However they are worded, all statements below give machine-learned estimates of the named method's results, not calculations or measurements. Some random noise has been added.

In the case of F on Ge's site next to La on Ge's site in diamond-cubic Ge (Fd-3m), the E_bind (energy cost of separating the pair) for neutral pair from neutral constituents from ML-HSE06 is 3.4 eV.
As for the complex formed by Zn replacing Ge and Ru replacing Si (Zn_Ge–Ru_Si) in zinc-blende SiGe (ordered alloy), the binding energy E_b (isolated defects minus complex) for neutral defects with ML-HSE06 comes out at 0.3 eV.
For the capture energy (drop in energy on adding one neutral interstitial to the neutral cluster) for a dopant-vacancy complex of composition S4V in germanium after capturing a single zirconium interstitial, the ML-HSE06 value is about 2.9 eV.
For a cluster of two C and one Te substituted next to a vacancy in diamond-cubic germanium, ML-HSE06 gives the total binding energy (fully separated minus clustered, neutral charge states throughout) as 2.82 eV.
Modelling a dopant-vacancy complex of composition Ga2V in diamond-cubic germanium (Fd-3m) with one niobium atom in an interstitial position attached with ML-HSE06, one finds that the attachment energy (one extra neutral interstitial joining a neutral cluster, positive if bound) is 2.7 eV.
At the ML-HSE06 level, the interstitial binding energy (relative to the existing neutral cluster and a distant neutral interstitial, positive if bound) for a dopant-vacancy complex of composition Be3V in Ge with the Co_i defect attached is 1.62 eV.
Next is a vacancy decorated with one N on adjacent substitutional sites in diamond-cubic germanium after capturing the Na_i defect (remark: all defects neutral), where ML-HSE06 puts the binding energy of the added interstitial at 2.60 eV.
